BiFO6P2 (P2_1/c, #14), N_O, in the growth limit that most favours this defect
functional: ML-r²SCAN with HSE06 band edges
remark: further charges may be stable
energy of defect formation with the Fermi level at the gap centre: 1.51 eV